These calculated values have been blurred a little, so none is exact

approximate HSE06 gives the -1 state of diffusing P interstitials in HfO2 (space group P21/c) (monoclinic) a migration barrier (within the (1 0 0) plane) of 1.5 eV.